Machine-learning estimates, not calculations

| Crystal | System | Functional | Result |
|---|---|---|---|
| bulk 2H-MoS2 | substitutional Li on the Mo site as a nearest neighbour of the H interstitial | estimated HSE06 | binding energy of the -1 complex 1.78 eV |
| monoclinic HfO2 | interstitial Co next to interstitial F | surrogate HSE06 | binding energy (positive if they attract) (between neutral defects) 3.37 eV |